In addition, the ML-estimated effective mass of HgP2N4 is 0.212 m_e.